# ML estimates for known or invented materials (not calculations)

ML-r²SCAN run on Rb2NaAlF6 (rubidium sodium aluminum fluoride) (Fm-3m), at 300 K finished: lattice contribution to thermal conductivity in the isotopically pure limit = 2.76 W m⁻¹ K⁻¹
ML-r²SCAN run on AgBi3Se5 (C2/m) finished: high-frequency dielectric constant = 17.6
ML-r²SCAN run on amorphous Co58Sr42 oxide (remark: a learned potential made the glass) finished: static relative permittivity εr = 12.7
ML-HSE run on GaCrF6 (gallium chromium fluoride) (R-3), (10-14) face, from the bulk band edges finished: ionisation energy = 10.81 eV